These notes report only estimates from a machine-learned model of what the named methods would give, not calculations or measurements. Some random noise has been added.

The ML-predicted HSE06 functional places the complex binding energy (sum of the two neutral formation energies minus that of the neutral pair) for germanium containing substitutional Al and H at a site normally held by Ge as nearest neighbours at 0.7 eV.
As for Zn at an interstitial site at an interface site in the Nb/Si(110) stack (remark: an idealized interface), the dopant segregation energy (best interface site relative to the semiconductor interior, negative if the interface is preferred) with ML-predicted r2SCAN comes out at -1.6 eV.
Within ML-predicted HSE06, the binding energy for the Au_Al substitutional defect immediately neighbouring O substituting for As in AlAs (F-43m) (remark: all defects neutral) comes to 2.2 eV.
For a complex of one vacancy and one Sb and two B on adjoining lattice sites in Si, the ML-predicted HSE06 total binding energy (fully separated minus clustered, neutral charge states throughout) is 3.06 eV.
Property: bulk-to-interface segregation energy; system: an extra Cl atom between lattice sites sitting between the TaGe2 film and the Si(110) surface (remark: an idealized interface); ML-predicted r2SCAN value: -3.2 eV.
ML-predicted r2SCAN | Ir(001) bonded to ruthenium diboride-type RuB2(110) with 1/3 ML of H in between (remark: not checked against measurements) | relaxed film-substrate work of separation | about 3.7 J/m²
Question: For Cr occupying one In site as a nearest neighbour of one Al atom in an interstitial position in bixbyite In2O3, what is the pair binding strength (energy by which the neutral pair lies below its separate neutral constituents) in ML-predicted HSE06? Answer: -0.1 eV.
Within the ML-predicted HSE06 approximation, the defect binding energy (pair and separate parts all uncharged, positive means bound) for the nearest-neighbour configuration of S on a host lattice site and Mo on a host lattice site in germanium takes the value 1.8 eV.
